Note: every value here is a machine-learned estimate of the named method's result; none was calculated or measured. Some random noise has been added.

For the bulk-to-interface segregation energy of Ga on a host lattice site sitting between the ZrGe2 (C49) film and the SiGe(001) surface (remark: an idealized interface), ML-r2SCAN yields -0.73 eV.
This section concerns the 1NN complex of interstitial Li with Li on a host lattice site in diamond, whose neutral-pair binding energy in ML-HSE06 is 5.59 eV.
Going by ML-r2SCAN, the segregation energy (negative when the best interface site is more stable than a site inside the semiconductor) for a single Ge atom replacing Si located at the Si(001)/K (bcc) boundary (remark: an idealized interface) should be -0.34 eV.
For wurtzite ZnO containing the Mn interstitial and one vanadium atom in place of a host Zn atom as nearest neighbours (remark: all defects neutral), the pair binding energy expected from ML-HSE06 is 1.9 eV.
